Surrogate-model predictions

Formula, Theory, Remark, Result
Pnma Pt2Ge3(201) on R-3m TlErS2(0001), surrogate r2SCAN+rVV10, this method failed a lab check: work of separation, work of separation per unit area 0.48 J/m2
Im-3m Mo(100) on P42/mnm CrO2(100), surrogate r2SCAN+rVV10, -, work of separation per unit area 3.22 J/m2
Pm-3m FeNi3(111) on P6/mmm NbB2(10-11), surrogate r2SCAN+rVV10, -, work of separation per unit area 4.18 J/m2
I-42d CuGaSe2(101) on P-3m1 Ho2O2Se(0001), surrogate r2SCAN+rVV10, -, work of separation per unit area 0.4 J/m2
I4/mmm VNi3(112) on R-3m TlBiTe2(10-14), surrogate r2SCAN+rVV10, this method failed a lab check: work of separation, work of separation per unit area 2.33 J/m2
P-6m2 TaN(10-10) on R-3m PdCoO2(01-15), surrogate r2SCAN+rVV10, -, work of separation per unit area 1.88 J/m2
Pnma K2SO4(100) on Pnna BiNbO4(010), surrogate r2SCAN+rVV10, -, work of separation per unit area 0.61 J/m2
R-3m CuAlO2(01-12) on Pnma SrZnO2(001), surrogate r2SCAN+rVV10, -, work of separation per unit area 1.97 J/m2
Cmcm VB(001) on I4/mmm Bi2O2Se(101), surrogate r2SCAN+rVV10, this method failed a lab check: work of separation, work of separation per unit area 1.68 J/m2
I4/mcm Ta2B(001) on C2/m BiSe2(100), surrogate r2SCAN+rVV10, this method failed a lab check: work of separation, work of separation per unit area 3.28 J/m2
Fm-3m LaSb(100) on I41/amd Sn(100), surrogate r2SCAN+rVV10, -, work of separation per unit area 1 J/m2
Fm-3m PbSe(100) on P2/c MgWO4(010), surrogate r2SCAN+rVV10, -, work of separation per unit area 0.38 J/m2
CaF2(111) (fluorite structure)/Pt(001) interface, surrogate r2SCAN+rVV10, this method failed a lab check: a work of adhesion's change between two substrates, interface separation energy 0.47 J/m2
Fm-3m Cu(110) on Fd-3m Bi2Ru2O7(100), surrogate r2SCAN+rVV10, -, work of separation per unit area 1.99 J/m2
Fd-3m La2Zr2O7(110) on I4mm BaSrTi2O6(100) [perovskite (110)], surrogate r2SCAN+rVV10, -, work of separation per unit area 0.98 J/m2
P4/mmm CoPt(001) on P-6m2 MoC(10-10), surrogate r2SCAN+rVV10, -, work of separation per unit area 5 J/m2
Pmmn RuB2(110) on Pnma MoO3(100), surrogate r2SCAN+rVV10, this method failed a lab check: work of separation, work of separation per unit area 1.84 J/m2
P63/mmc AuSn(0001) on Pm-3m LiTl(111), surrogate r2SCAN+rVV10, -, work of separation per unit area 2.08 J/m2
Pm-3m RuAl(111) on P63/mmc Ti2AlN(0001), surrogate r2SCAN+rVV10, -, work of separation per unit area 5.27 J/m2
P-6m2 WN(10-10) on R-3m BaSiF6(11-20), surrogate r2SCAN+rVV10, this method failed a lab check: work of separation, work of separation per unit area 0.37 J/m2
R-3 Mo3Te4(10-11) on P212121 ZnO2H2(001), surrogate r2SCAN+rVV10, this method failed a lab check: work of separation, work of separation per unit area 0.79 J/m2
P63/mmc CrSb(10-10) on Fd-3m ZnAl2O4(110), surrogate r2SCAN+rVV10, this method failed a lab check: work of separation, work of separation per unit area 1.25 J/m2
Pm-3m NdB6(111) on Fm-3m LaS(100), surrogate r2SCAN+rVV10, -, work of separation per unit area 1.19 J/m2
Pm-3m LaZn(110) on Cmcm Hf3AlN(010), surrogate r2SCAN+rVV10, -, work of separation per unit area 2.84 J/m2
P63/mmc Ru(10-10) on I-42d ZnGeP2(100), surrogate r2SCAN+rVV10, this method failed a lab check: work of separation, work of separation per unit area 3.03 J/m2
Pnma Cr3C2(001) on Pca21 CoAsS(010), surrogate r2SCAN+rVV10, this method failed a lab check: work of separation, work of separation per unit area 2.98 J/m2
P63/mmc Ti2GaN(0001) on P6/mmm ThIr5(0001), surrogate r2SCAN+rVV10, -, work of separation per unit area 6.67 J/m2
R-3m SrZrN2(10-14) on Ibam Ba2ZnSb2(010), surrogate r2SCAN+rVV10, -, work of separation per unit area 0.77 J/m2
Pnma Sr3GeO(010) on P4/nmm Ba2OTe(001), surrogate r2SCAN+rVV10, -, work of separation per unit area 0.67 J/m2
Pm-3n Nb3Ge(110) on I-42d ZnSnSb2(110), surrogate r2SCAN+rVV10, this method failed a lab check: work of separation, work of separation per unit area 2.91 J/m2
P4/mmm CoPt(100) on Im-3m Ta(111), surrogate r2SCAN+rVV10, -, work of separation per unit area 5.24 J/m2
I4/mcm Nb5Ge3(110) on I4/mmm Mn2Au(001), surrogate r2SCAN+rVV10, -, work of separation per unit area 3.47 J/m2